Estimates from a network trained on simulations for real and hypothetical materials (not calculations).

According to ML-DFT-HSE06, the (10-11) surface of Na3Cr2Br9 [P6_3/mmc] (from the bulk band edges) has a VBM depth below vacuum of 7.19 eV.
At the ML-r2SCAN+U level, LiCeScW2O8 [Pn-3m] shows a predicted band gap Eg of 0.41 eV.
At the ML-r2SCAN+rVV10 level, BaLaCuO3 [Pnma] shows a valence-band hole effective mass of 5.7 m_0.
At the ML-r2SCAN with hybrid band edges level, an a-Ti0.6Lu0.4O1.31N0.33 gate dielectric on 4H-SiC (remark: a learned potential made the glass; this method failed a lab check) shows a conduction band offset (CBO, Ti0.6Lu0.4O1.31N0.33 relative to 4H-SiC) of -0.62 eV.
According to ML-r2SCAN+rVV10, glassy germanium-boron-hydrogen (61 at.% Ge, 23 at.% B and 16 at.% H, 2.383 g/cm3) (remark: a learned potential made the glass) has an E_form of 0.30 eV/atom.
According to ML-DFT-r2SCAN, YZr3Ni5Sb5 [P1] has an E_f of -0.78 eV/atom.
According to ML-r2SCAN with HSE06 band edges, Li on Zn's site in Zn4P6ON12 [I-43m] (remark: further charges may be stable) has an ε(0/-) − Ev of 0.86 eV.
According to ML-DFT-r2SCAN, the (0001) surface of V2Hg2Mo [P-3m1] has a vacuum work function of 4.47 eV.
According to ML-r2SCAN+U, Fr3Fe2F9 [P6_3/mmc] has a predicted band gap Eg of 3.95 eV.
According to ML-r2SCAN+rVV10 with HSE06 band edges, substitutional thulium on the gold site (TmAu) in Na2AuSb [Cmcm] (in the growth that favours it most) (remark: further charges may be stable) has a defect formation energy at mid-gap of 2.40 eV.
According to ML-DFT-r2SCAN, amorphous Fe93Hf7 oxide (remark: a learned potential made the glass) has a total dielectric constant (electronic + ionic) of 15.9.
At the ML-DFT-r2SCAN level, melt-quenched amorphous Ni0.66B0.34 (remark: a learned potential made the glass; the modulus is about 15% above a fully relaxed glass's) shows an E of 158 GPa.
According to ML-HSE06+SOC, ZnTe/Cd0.125Mg0.875Te, (001) orientation, at the in-plane lattice constant of CdTe (remark: this method failed a lab check) has a CBO (Cd0.125Mg0.875Te relative to ZnTe) of 0.44 eV.
According to ML-r2SCAN with HSE06 band edges, Mg on P's site in InGaP2 [R3m] (in the growth that favours it most) (remark: further charges may be stable) has a defect formation energy at mid-gap of 2.07 eV.
According to ML-r2SCAN+rVV10 with HSE06 band edges, Re(0001) on top of rock salt-structured LiCl(110) has an Ec − EF at the interface of 3.65 eV.
According to ML-r2SCAN+rVV10 with HSE06 band edges, monolayer BiOI on ZrSiTe (remark: this method failed a lab check) has an Ec − EF at the interface of 0.10 eV.